# Learned estimates of DFT results for possibly hypothetical materials

[ML-r²SCAN+rVV10] amorphous 34.6P2O5·46.2ZrO2·19.2Ta2O5 (remark: a learned potential made the glass): average number of nearest neighbors per cation = 5.06
[ML-r²SCAN+rVV10] amorphous 66.3ZnO·25SnO2·8.7Al2O3 (remark: a learned potential made the glass): average number of nearest neighbors per cation = 4.67
[ML-r²SCAN+rVV10] a-Al0.49Ba0.21Si0.16Mg0.14O1.093N0.208 (remark: a learned potential made the glass): average number of nearest neighbors per cation = 4.88
[ML-r²SCAN+rVV10] a-In0.81Si0.19O1.367N0.152 (remark: a learned potential made the glass): average number of nearest neighbors per cation = 5.28
[ML-r²SCAN+rVV10] a-Si0.55B0.38Zr0.07O1.061N0.499 (remark: a learned potential made the glass): average number of nearest neighbors per cation = 3.69
[ML-r²SCAN+rVV10] amorphous 39MgO·35SnO2·26TeO2 (remark: a learned potential made the glass): average number of nearest neighbors per cation = 5.08
[ML-r²SCAN+rVV10] amorphous 27.4Al2O3·48.4BaO·24.2GeO2 (remark: a learned potential made the glass): average number of nearest neighbors per cation = 5.28
[ML-r²SCAN+rVV10] amorphous 67HfO2·26.6CaO·6.4P2O5 (remark: a learned potential made the glass): average number of nearest neighbors per cation = 6.00
[ML-r²SCAN+rVV10] amorphous 40.2Ta2O5·23.8P2O5·36.1WO3 (remark: a learned potential made the glass): average number of nearest neighbors per cation = 5.03
[ML-r²SCAN+rVV10] amorphous 48SiO2·34TiO2·18ZrO2 (remark: a learned potential made the glass): average number of nearest neighbors per cation = 4.71
[ML-r²SCAN+rVV10] amorphous Al43Hf42Si15 oxynitride with 21% N (remark: a learned potential made the glass): average number of nearest neighbors per cation = 5.07
[ML-r²SCAN+rVV10] amorphous Te31Zn30Hf28Sn11 oxide (remark: a learned potential made the glass): average number of nearest neighbors per cation = 5.00
[ML-r²SCAN+rVV10] amorphous 74.6SnO2·21.8GeO2·3.6Ga2O3 (remark: a learned potential made the glass): average number of nearest neighbors per cation = 5.56
[ML-r²SCAN+rVV10] a-Al0.85Mg0.15O0.57N0.57 (remark: a learned potential made the glass): average number of nearest neighbors per cation = 4.19
[ML-r²SCAN+rVV10] amorphous 92.3La2O3·7.7ZrO2 (remark: a learned potential made the glass): average number of nearest neighbors per cation = 6.24
[ML-r²SCAN+rVV10] amorphous 51.9GeO2·26.7Ta2O5·21.5La2O3 (remark: a learned potential made the glass): average number of nearest neighbors per cation = 5.74